Estimates, from a fitted model

ML-estimated formation enthalpy [eV atom⁻¹]
LiBrO3: -0.74
CaSi6O13: -3.19
Dy2Ce2Ge2Si2Cd: -0.80
Rb5Si4: -0.15
Ru2Y: -0.26
Bi2Ag10Zn3F22: -1.74
P2S3: -0.25
VAu3: -0.02